According to ML-HSE06 with spin–orbit coupling, Al0.125Ga0.875As0.125Sb0.875/In0.1875Ga0.8125Sb on GaSb(110) (remark: this method failed a lab check) has a hole barrier from the first layer into the second of -0.2 eV.